Estimated by a model fitted to DFT

ML-estimated r²SCAN+rVV10 gives Pt3Si(11-1) deposited on Y2C(0001) an interface separation energy of 3.8 J m⁻².

ML-estimated r²SCAN+rVV10 predicts that F-43m AlP(111)A on R-3 BiI3(0001) has an interface separation energy of 0.4 J m⁻².

ML-estimated r²SCAN+rVV10 predicts that Fm-3m Au(110) on Cmcm CaPtO3(110) (remark: this method failed a lab check: work of separation) has an interface separation energy of 1.9 J m⁻².

ML-estimated r²SCAN+rVV10 predicts that Fe2B(001) deposited on Ti2O(0001) has an interface separation energy of 5.8 J m⁻².

ML-estimated r²SCAN+rVV10 gives P63mc CdS(10-10) on R-3m SrNiF6(11-20) an interface separation energy of 0.6 J m⁻².

ML-estimated r²SCAN+rVV10 predicts that SrGa4(103) deposited on Fe(110) has an interface separation energy of 2.6 J m⁻².

ML-estimated r²SCAN+rVV10 gives V(110) deposited on AgLaOS(001) (remark: this method failed a lab check: work of separation) an interface separation energy of 2.6 J m⁻².

ML-estimated r²SCAN+rVV10 gives TmTl(110) deposited on YMg(100) an interface separation energy of 2 J m⁻².

ML-estimated r²SCAN+rVV10 gives LaZn(110) deposited on Ge4As2Te7(0001) (remark: this method failed a lab check: work of separation) an interface separation energy of 1.5 J m⁻².

ML-estimated r²SCAN+rVV10 predicts that rhombohedral LaAlO3(10-14) deposited on Sr3P2O8(01-12) has an interface separation energy of 1.2 J m⁻².

ML-estimated r²SCAN+rVV10 predicts that Pa(110) deposited on Hf5Al3N(0001) has an interface separation energy of 4 J m⁻².

ML-estimated r²SCAN+rVV10 gives Ir(001) on MgB-ended MgB2(10−14) (aluminium diboride structure) (remark: this method has passed no lab check, and failed one on pairs that react) a work of interfacial separation per unit area of 4.2 J m⁻².